Predictions of a model fitted to DFT for materials that may not exist:

With ML-r2SCAN+rVV10 with HSE06 band edges, we obtain for In at the Si position in Cu2MgSiTe4 [I-42m] (Δμ at the growth limit of lowest defect ΔHf) (remark: further charges may be stable) a formation energy with Fermi level in mid gap of 0.09 eV.
Calculations on B at the O position in nickel zinc oxide Ni3ZnO4 [P4/mmm] (Δμ at the growth limit of lowest defect ΔHf) with ML-r2SCAN with HSE06 band edges (remark: further charges may be stable) yield a formation energy with Fermi level in mid gap of 5.07 eV.
With ML-r2SCAN+rVV10 with HSE06 band edges, we obtain for Tm at the In position in HgIn4P4S [R3m] (Δμ at the growth limit of lowest defect ΔHf) (remark: further charges may be stable) a formation energy with Fermi level in mid gap of 1.63 eV.
Calculations on interstitial Cd in CdBeTe2 [I-42d] (in the growth that favours it most) with ML-r2SCAN+rVV10 with HSE06 band edges (remark: further charges may be stable) yield a formation energy with Fermi level in mid gap of 2.90 eV.